| compound | symmetry | functional | absorption of a small sphere in water (400 to 700 nm) [μm²/μm³] |
|---|---|---|---|
| ordered Sr0.5Ca0.5Ni | Amm2, orthorhombic | ML-r²SCAN | 19.6 |